Estimates only: a machine-learned model predicted what each named method would give, and no value below is a calculation or measurement. Some random noise has been added.

Note on the first-neighbour pair formed by an extra F atom between lattice sites and Na on the B sublattice in BN (P63/mmc): neutral binding energy (referenced to the two isolated neutral defects, positive if pairing is favoured) with surrogate HSE06 is about 1.71 eV.
Modelling Si (Fd-3m) containing one Cu atom in an interstitial position attached to a cluster of three N substituted next to a vacancy with surrogate HSE06, one finds that the trapping energy (energy released when the neutral cluster binds one more neutral interstitial) is 2.7 eV.
Density functional theory with surrogate r2SCAN puts the work of separation (relaxed, with the impurity staying on whichever surface gives the lower energy) for an overlayer of TiN(001) on CrB-type NbB(010) with S at a coverage of 0.17 ML at the buried interface (remark: not checked against measurements) at 0.3 J/m2.
[surrogate r2SCAN] The segregation energy for an interstitial Pt atom where Cr3Si meets SiGe(001) (remark: an idealized interface) is -2.6 eV.
Q: What is the surrogate r2SCAN interfacial dopant segregation energy for Al on a host lattice site at the interface between ZrAg and Si(001) (remark: an idealized interface)? A: -1.8 eV.
With the surrogate r2SCAN functional, the work of adhesion (energy per area to part the interface into relaxed surfaces, leaving the impurity where the energy is lower) for the Co(0001)/Ti-ended Ti5Si3(0001) (Mn5Si3 structure) junction incorporating S at 8.4 atoms per nm² (remark: not checked against measurements) works out to 2.5 J/m2.
Result for the vacancy-dopant cluster B2ZnV in Si (Fd-3m), surrogate HSE06 level, total binding energy (energy released on assembling the neutral cluster from isolated neutral defects): 2.97 eV.
What does surrogate r2SCAN+rVV10 give for the interfacial work of separation (both surfaces relaxed, impurity retained by the one that binds it more strongly) of Al(001) deposited over Cl at 0.58 monolayer coverage on LaScO3(100) (orthorhombic perovskite structure) (remark: this method failed a lab check: a work of adhesion's change between two substrates)? 1.3 J/m2.
